A fitted model's guesses for real and hypothetical materials (not calculations)

Cd2 Cl1 P1 in P-4m2, chlorine monovacancy by ML-r2SCAN+rVV10 with HSE06 band edges (remark: further charges may be stable) -> ε(0/+) − Ev 1.59 eV
Zn2AgRh2F11 in Pba2, at 300 K by ML-DFT-r2SCAN -> isotopically pure lattice thermal conductivity 1.39 W/(m·K)